Machine-learning estimates, not calculations

Crystal & System & Method & Remark & Transition level for 0/-1 relative to the VBM [eV] \\
\hline
monoclinic HfO2 & Co at an interstitial site paired with the Si_Hf substitutional defect at nearest-neighbour distance & ML-estimated HSE06 & shallow levels aren't counted & 4.57 \\